Estimated by a model fitted to DFT

Compound & Functional & W_sep [J m-2] \\
\hline
CsCl-type PrHg(100)/hexagonal Ta₂AlC(0001) stack & surrogate r2SCAN+rVV10 & 3.16 \\
cubic SiGe(110)/γ-Bi₂MoO₆(120) stack & surrogate r2SCAN+rVV10 & 1.36 \\